Estimates for ideal, clean interfaces

ML-predicted r²SCAN+rVV10 predicts that Im-3m Na (110)/Pnnm OsP2 (010) (remark: this method failed a lab check: work of separation) has a work of separation of 1.41 J/m².